Properties predicted by machine learning for known or invented materials (not simulated directly)

At the ML-r²SCAN+rVV10 level, hexagonal KSnP (space group P6_3mc) (remark: without LO-TO splitting) shows a highest phonon wavenumber at q = 0 (without LO–TO splitting) of 318 1/cm. At the ML-r2SCAN level, monoclinic Zn3CoPd28Rh6 (space group C2) shows a compression modulus of 190 GPa. According to ML-r²SCAN+rVV10 with HSE06 band edges, Au(111) on rock salt-structured SrO(001) has an E_c − E_F at the interface of 3.3 eV. According to ML-r²SCAN+rVV10, cubic Rb3TaSb9Te25(110) (space group I-43m) has a γ_surf of 0.2 J m⁻². At the ML-r2SCAN level, Cu3Ni4BiPd10 (space group R3) shows a shear modulus G of 49 GPa. According to an ML model of a dielectric-dependent hybrid + SOC, a LaxY1−xScO3 (x = 0.5)/AgTaO3 heterostructure grown on La0.5Y0.5ScO3(001) (remark: this method failed a lab check) has a conduction band offset (AgTaO3 relative to La0.5Y0.5ScO3) of -2.4 eV. At the ML-HSE06 + SOC level, In0.3125Ga0.6875As0.8125Sb0.1875/In0.25Al0.75As on InP(001) (remark: this method failed a lab check) shows a conduction band offset (In0.25Al0.75As relative to In0.3125Ga0.6875As0.8125Sb0.1875) of 0.7 eV. According to ML-HSE06, orthorhombic La9V2Cr3Ag2O24 (space group Cmc2_1) has an ε_inf of 4.5. According to ML-r2SCAN, crystalline NbW on an amorphous Al2O3 substrate, with 2 O/nm² at the interface (remark: a learned potential made the glass) has an unrelaxed W_sep of 2.4 J m⁻². At the ML-r²SCAN with HSE06's shift level, a-Al–Ti–Ca–O (23.6 at.% Al, 10.8 at.% Ti, 4.3 at.% Ca and 61.3 at.% O) (remark: a learned potential made the glass; this method failed a lab check) shows an estimated band gap energy by the Tauc method of 4.5 eV. At the ML-r²SCAN+rVV10 with HSE06 band edges level, the NbSe2/1L BiOBr junction (remark: this method failed a lab check) shows an E_c − E_F at the interface of 0.9 eV. At the ML-r²SCAN+rVV10 level, orthorhombic NiFe2O4(001) (space group Imma) shows a γ_surf of 1.6 J m⁻². According to ML-HSE06, RbLiV2Ag4S8 (space group Pmmm) has an estimated band gap of 1.5 eV. According to ML-HSE06 + SOC, In0.1875Al0.375Ga0.4375As/Zn0.875Mg0.125S0.0625Se0.9375 on In0.1875Al0.8125As(110) (remark: this method failed a lab check) has a conduction band offset (Zn0.875Mg0.125S0.0625Se0.9375 relative to In0.1875Al0.375Ga0.4375As) of -0.1 eV. At the ML model of a learned potential level, a-GaGeAsTeSe (atomic ratio Ga:Ge:As:Te:Se = 13:20:20:38:9) shows a mass density ρ_m of 5.1 g/cm3. According to ML-r²SCAN+D3, amorphous As21Ge30Ga17S32 (remark: a learned potential made the glass) has a formation energy of -0.2 eV atom⁻¹.